Values estimated by a neural network for known or invented materials (not first-principles results).

ML-r2SCAN run on Y4SbPS2 [P2/m] finished: unscreened intraband plasma energy = 4.12 eV
ML-r2SCAN run on TbMg2In [Fm-3m] finished: unscreened intraband plasma energy = 3.93 eV
ML-r2SCAN run on Nb5Ir [Cmmm] finished: unscreened intraband plasma energy = 5.71 eV
ML-r2SCAN+rVV10 run on Zn12Si4IO2F [Imm2] finished: unscreened intraband plasma energy = 2.60 eV
ML-r2SCAN+rVV10 run on PdPt4Te3 [Pm] finished: unscreened intraband plasma energy = 3.83 eV
ML-r2SCAN run on BeMn2Ni9 [P4/mmm] finished: unscreened intraband plasma energy = 4.93 eV
ML-r2SCAN run on Y2MgZn3 [P-3m1] finished: unscreened intraband plasma energy = 3.45 eV
ML-r2SCAN run on Sr2In2Sn [C2/m] finished: unscreened intraband plasma energy = 2.50 eV
ML-r2SCAN run on Mo2GeN [P6_3/mmc] finished: unscreened intraband plasma energy = 4.97 eV
ML-r2SCAN run on CaRhIrSi2 [I-4m2] finished: unscreened intraband plasma energy = 4.50 eV
ML-r2SCAN run on Y6ThIr6 [I4mm] finished: unscreened intraband plasma energy = 3.65 eV
ML-r2SCAN run on LaPd2Si4 [I4mm] finished: unscreened intraband plasma energy = 4.30 eV